ML-HSE06 + SOC predicts that Al0.4375Ga0.5625Sb/In0.0625Al0.4375Ga0.5As0.5Sb0.5 on GaSb(001) (remark: this method failed a lab check) has a hole barrier from the first layer into the second of 0.14 eV. ML-DFT (r2SCAN) predicts that Re3Sr on top of a-HfSiO4 (remark: a learned potential made the glass; this method failed a lab check) has an effective work function of 3.64 eV.